Estimates for ideal, clean interfaces

1. Bi4Se3(0001)/TlBiS2(0001) interface: surrogate r2SCAN+rVV10 (remark: this method failed a lab check: work of separation) interfacial work of separation 0.3 J/m²